Every entry in this file is a machine-learned estimate of what the listed functional would return, not a calculated or measured result. Some random noise has been added.

Our ML-estimated HSE06 estimate of the pair stabilization energy (energy saved by combining two neutral defects into a neutral complex) for one Cr atom in place of a host Ge atom adjacent to the Ta_i defect in SiGe (F-43m) is 2.7 eV.
This section concerns the 1NN complex of the Co interstitial with the F-on-Si substitution in SiGe, whose binding energy (cost of moving the two defects far apart, all species neutral) in ML-estimated HSE06 is 2.4 eV.
Result for a defect pair in Ga2O3 with one Pd atom in place of a host Ga atom next to a single B atom replacing Ga, ML-estimated HSE06 level, binding energy (energy released when two neutral defects form a neutral pair): 0.59 eV.
Going by ML-estimated r2SCAN, the interface segregation energy (lowest-energy interface site minus semiconductor bulk site) for V2C on Si(001) with the B_i defect at the interface (remark: an idealized interface) should be -3.7 eV.
The ML-estimated r2SCAN value of the interfacial segregation energy (energy at the preferred interface site, taking the semiconductor interior as zero) for substitutional Ga on the Ge site sitting between the CoSi2 (fluorite type) film and the Ge(111) surface (remark: an idealized interface) is -0.34 eV.
For reference, the ML-estimated r2SCAN segregation energy per atom (most stable interface position minus a position inside the semiconductor) for the B interstitial located at the Si(111)/Hf5Si3 boundary (remark: an idealized interface) is -3.19 eV.
ML-estimated r2SCAN | the Te_Si substitutional defect at the interface of Si(111) with an overlayer of Zr2Si (remark: an idealized interface) | segregation energy | -1.8 eV
With exchange and correlation described by ML-estimated r2SCAN+rVV10, the relaxed work of separation (cost per unit area of detaching the film, with the impurity on the more favourable face) for the Sn(100)/Co-ended CoSi(111) (FeSi structure) stack with O at an areal density of 3.8 nm^-2 between the layers (remark: this method has passed no lab check, and failed one on pairs that react) is 1.5 J/m².
Entry for W occupying one Al site immediately neighbouring Cl at a site normally held by N in AlN (P63mc): ML-estimated HSE06 neutral complex binding energy = 0.25 eV.
Here the interstitial trapping energy for the In2V cluster in germanium with a single Zr interstitial attached (remark: all defects neutral) is given by ML-estimated HSE06 as about 2.4 eV.
The value we adopt for the ML-estimated HSE06 binding energy (neutral pair relative to its separate neutral parts, positive if bound) of Ti at an interstitial site in the first coordination shell of the F-on-O substitution in Ga2O3 (C2/m) is -1.00 eV.
Question: For one H atom in place of a host C atom with one Be atom in place of a host Si atom as its nearest neighbour in 4H-SiC (remark: all defects neutral), what is the pairwise binding energy in ML-estimated HSE06? Answer: 2.4 eV.
Q: What is the ML-estimated r2SCAN interface segregation energy (referenced to the dopant inside the semiconductor, negative if the best interface site attracts it) for Na at an interstitial site at the interface between Pt2Si and Si(110) (remark: an idealized interface)? A: -1.0 eV.
The entry for a layer of Ag(111) on a substrate of SrO-ended SrTiO3(001) (cubic perovskite structure) with an amount of Zr equivalent to 0.42 ML sandwiched between them (remark: this method failed a lab check: a work of adhesion's change between two substrates) records the ML-estimated r2SCAN+rVV10 interfacial work of separation as 2.5 J/m².
